# ML estimates for possibly hypothetical materials (not calculations)

With ML-r2SCAN+rVV10, we obtain for B3S3Br3 (P2_1/c, monoclinic) an estimated band gap of 3.53 eV.
Calculations on Sn8As3P3H2 (Pm, monoclinic) with ML-r2SCAN+rVV10 yield an estimated band gap of 0.07 eV.
With ML-DFT-r2SCAN, we obtain for Al5ZnGa7Si7 (Pm-3m) an estimated band gap of 0.00 eV.
With ML-r2SCAN+U+rVV10, we obtain for Ni23Ir7O38 (Pc) an estimated band gap of 0.05 eV.